crystal  space group  case  method  remark  result
CdAlPSe  R3m  Al vacancy, in the growth that favours it most  ML-r2SCAN with HSE06 band edges  further charges may be stable  ΔE<sub>f</sub>(q = -1) with the Fermi energy at the VBM 4.62 eV
La<sub>8</sub>RhPtGa<sub>2</sub>  P2/m, no. 10  -  ML-DFT (r2SCAN)  -  product of resistivity and mean free path 28.9 ×10⁻¹⁶ Ω m²
Fr<sub>3</sub>KIr<sub>4</sub>F<sub>23</sub>  C2/c, no. 15  -  ML-hybrid DFT (HSE06)  -  estimated smallest valence-to-conduction band separation at the same k-point 1.34 eV
Ca2RhGa3Zn4  P-4m2  -  ML-DFT (r2SCAN)  -  Pugh's ratio B/G 2.86
SrY<sub>6</sub>Ga<sub>2</sub>Ni<sub>6</sub>Au  Immm, no. 71  -  ML-DFT (r2SCAN)  -  μ_0M_s 0.023 T
Zn<sub>3</sub>P<sub>2</sub>S<sub>8</sub>  P-3m1, no. 164  -  ML-r2SCAN+rVV10  -  highest Γ-point LO phonon wavenumber 651 cm⁻¹
SmHf<sub>6</sub>Zr<sub>4</sub>N<sub>3</sub>  R-3m, no. 166  -  ML-DFT (r2SCAN)  -  Fermi-surface rms average of v<sub>F</sub> 2.60 ×10⁵ m/s
K2OF2  C2/m  -  ML-DFT (r2SCAN)  -  atomization energy per atom 3.48 eV/atom